The numbers that follow are not calculations or measurements: all are machine-learned estimates of what the specified method would give. Some random noise has been added.

Using surrogate HSE, we find that the binding energy of the complex (positive = bound) for neutral defects for Se on Si's site next to interstitial Mn in zinc-blende SiGe (F-43m, an ordered alloy) is 0.5 eV.
For the Ba_{Ge}–Naᵢ complex in zinc-blende SiGe (F-43m, compositionally ordered alloy), the surrogate HSE Eb (isolated defects minus complex) for neutral pair from neutral constituents is 1.7 eV.
Result for the SeAsV cluster in diamond-cubic Ge, surrogate HSE level, total binding energy (fully separated minus clustered, neutral charge states throughout): about 3.67 eV.
The surrogate HSE number for the binding energy (neutral pair from neutral constituents, positive means attraction) of Ru on Ge's site next to Se on Ge's site in diamond-cubic Ge (Fd-3m) is 1.6 eV.
Modelling a vacancy with three Ga on neighbouring lattice sites in diamond-cubic Ge (Fd-3m, No. 227) after capturing Hf at an interstitial site with surrogate HSE, one finds that the trapping energy (energy released when the neutral cluster binds one more neutral interstitial) is 2.9 eV.
According to surrogate HSE, the interstitial binding energy (relative to the existing neutral cluster and a distant neutral interstitial, positive if bound) for an extra Cu atom between lattice sites trapped by a cluster of two Se substituted next to a vacancy in α-Ge equals 2.1 eV.
The surrogate HSE data give the total association energy (energy released when the vacancy and all dopants come together, all species neutral) for a complex of one vacancy and one Ga and three Sn on adjoining lattice sites in Si-I as 3.7 eV.
We consider the complex formed by an O interstitial and a Ta interstitial in Si, for which the surrogate HSE E_bind for neutral defects (energy cost of separating the pair) is about 0.5 eV.
